Surrogate-model predictions

Compound  Functional  Remark  Work of interfacial separation [J/m^2]
Fm-3m Cu(111) on F-43m YPtSb(100)  estimated r2SCAN+rVV10  this method failed a lab check: work of separation  2.06
Pm-3m FeCo (110)/Pnma BaBr2 (100)  estimated r2SCAN+rVV10  this method failed a lab check: work of separation  0.69
Pm-3m Ba3SnO (100)/R-3m Sb (0001)  estimated r2SCAN+rVV10  -  1.13
Pnma PrScO3(100) on Pnma Sr2Sn(001)  estimated r2SCAN+rVV10  -  1.07
Pbam Y4C5 (100)/Im-3m Li (100)  estimated r2SCAN+rVV10  -  1.41
R-3m RbPrSe2(0001) on P-3m1 Ho2O2Se(0001)  estimated r2SCAN+rVV10  -  0.22
P63/mmc Lu (10-10)/I4/mmm Sr2TiO4 (001)  estimated r2SCAN+rVV10  this method failed a lab check: work of separation  1.57
P63/mmc Lu(0001) on P63/mmc Mg(0001)  estimated r2SCAN+rVV10  -  2.01
P63/mmc Tc (0001)/R-3m Sb2Te3 (0001)  estimated r2SCAN+rVV10  this method failed a lab check: work of separation  1.77
P-3m1 SnSe2 (0001)/P-3m1 MgAl2C2 (0001)  estimated r2SCAN+rVV10  -  0.66
P4/mmm TiAl (001)/Fm-3m Cu (100)  estimated r2SCAN+rVV10  -  3.97
P6/mmm La10Si8O3 (10-10)/Cmcm HfSi2 (010)  estimated r2SCAN+rVV10  -  2.29